Surrogate-model predictions

At the estimated r2SCAN level, Sc migration by the vacancy mechanism in SiC [P63mc] (4H, on Si's site, paired with a vacancy of Si, charge -3) shows a hopping barrier for long-range diffusion of 3.62 eV.
At the ML-predicted r2SCAN level, interstitially diffusing Mo with charge +4 in wurtzite ZnO shows a hopping barrier for long-range diffusion of 1.4 eV.